Neural-network predictions for materials that may not exist

When a LaZn<sub>4</sub>/diamond(110) Schottky contact is calculated with ML-r²SCAN with HSE06 band edges (remark: this method failed a lab check), the electron barrier is 4.1 eV.
When a HfN/c-BN(110) Schottky contact is calculated with ML-r²SCAN with HSE06 band edges (remark: this method failed a lab check), the electron barrier is 3.2 eV.
We ran ML-DD-RSH-CAM on Fe on Zn's site in Cu2ZnSiS4 (I-42m) (remark: further charges may be stable) and found that its transition level above valence band (0/-1) is 2.8 eV.
When LaPd2SnAs (I4mm) is calculated with ML-DFT (r2SCAN), the formation energy is -0.9 eV per atom.
We ran ML-r²SCAN with HSE06 band edges on a TaPt<sub>2</sub>/InGaP<sub>2</sub>(001) Schottky contact (remark: this method failed a lab check) and found that its electron barrier is 0.8 eV.
When the monolayer arsenene/Au(111) interface is calculated with ML-r²SCAN+rVV10, the unrelaxed work of separation is 0.8 J/m².
When the (0001) surface of Ba<sub>3</sub>Ge<sub>2</sub>Pd<sub>3</sub>PtSr (R3m) is calculated with ML-DFT (r2SCAN), the surface energy is 0.3 J/m².
When monolayer ZrS3 on AuAl2(111) is calculated with ML-r²SCAN+rVV10, the unrelaxed work of separation is 1.8 J/m².
When K2BaCa6V9F36 (C2/c) is calculated with ML-r²SCAN+U, the hole mass is 29 m_e.
When a-Y<sub>2</sub>O<sub>3</sub>-TiO<sub>2</sub>-SiO<sub>2</sub> (32.3 mol% SiO<sub>2</sub> and 24.2 mol% Y<sub>2</sub>O<sub>3</sub>, balance TiO<sub>2</sub>) is calculated with ML-DFT (r2SCAN) (remark: a learned potential made the glass), the formation energy is -3.3 eV/atom.
We ran ML-r²SCAN+rVV10 with HSE06 band edges on hexagonal TaS<sub>2</sub>(0001) on top of trigonal CuScS<sub>2</sub>(11-20) (remark: this method failed a lab check) and found that its electron barrier is 1.5 eV.
We ran ML-r²SCAN, quasi-harmonic to first order on BaGa<sub>4</sub>Pt<sub>6</sub> (P-6m2) and found that its mean linear thermal expansion at 300 K by r2SCAN is 12 10⁻⁶/K.
When a-B<sub>2</sub>O<sub>3</sub>-Al<sub>2</sub>O<sub>3</sub>-HfO<sub>2</sub>-TiO<sub>2</sub> (26.2 mol% Al<sub>2</sub>O<sub>3</sub>, 22.2 mol% HfO<sub>2</sub> and 19 mol% TiO<sub>2</sub>, balance B<sub>2</sub>O<sub>3</sub>) is calculated with ML-r²SCAN+rVV10 (remark: a learned potential made the glass), the formation energy is -3.0 eV/atom.
We ran ML-r²SCAN+rVV10 on AgBiGe2Se6 (C2/c) and found that its shear modulus is 12 GPa.
When MnNbTe<sub>2</sub> (Cmce) is calculated with ML-hybrid DFT (HSE06), the predicted band gap is 0.0 eV.
We ran ML-r²SCAN+rVV10 with HSE06 band edges on Fm-3m Cu(110) on I41/amd HfSiO4(100) (remark: this method failed a lab check) and found that its electron barrier is 2.5 eV.